Surrogate-model predictions

formula & symmetry & case & theory & remark & result \\
\hline
low quartz (SiO$_2$) & - & interstitial F adjacent to a Si monovacancy & ML-HSE & - & binding energy of the complex (positive if bound) for (V$_{\mathrm{Si}}$-F$_{\mathrm{i}}$)′′′′′ formed from V$_{\mathrm{Si}}$′′′′ + F$_{\mathrm{i}}$′ -1.56 eV \\
HfZrO$_4$ & No. 7 & interstitial C adjacent to a Sr substitutional on Hf, alloy with ordered site occupancy & ML-HSE & - & binding energy of the complex (positive if bound) for (Sr$_{\mathrm{Hf}}$-C$_{\mathrm{i}}$)$^{••}$ formed from Sr$_{\mathrm{Hf}}$′′ + C$_{\mathrm{i}}^{••••}$ 1.89 eV \\
3C-SiC & F-43m & B on C's site next to interstitial Co & surrogate HSE & - & binding energy of the complex (positive if bound) for neutral pair from neutral constituents 2.56 eV \\
α-Al$_2$O$_3$ & No. 167 & interstitial H adjacent to a Ba substitutional on Al & ML-predicted HSE & - & binding energy of the complex (positive if bound) for neutral pair from neutral constituents 5.71 eV \\
cubic Sc$_2$O$_3$ & - & interstitial Cl adjacent to a C substitutional on Sc & ML-estimated HSE & - & binding energy of the complex (positive if bound) for (C$_{\mathrm{Sc}}$-Cl$_{\mathrm{i}}$)$^{•}$ formed from C$_{\mathrm{Sc}}^{•}$ + Cl$_{\mathrm{i}}^{×}$ 1.62 eV \\
ZnO & - & I$_{\mathrm{i}}$ migration, q = -1 & estimated HSE & - & migration barrier 0.91 eV \\
cubic CeO$_2$ & - & Te substitutional on O adjacent to a Lu substitutional on Ce & ML-HSE & shallow levels aren't counted & charge-state transition level (+5/+3) under the CBM 2.6 eV \\
zinc-blende GaAs & F-43m & Hf on Ga's site next to interstitial H & surrogate HSE & shallow levels aren't counted & charge-state transition level (+2/0) referenced to the VBM 0.38 eV \\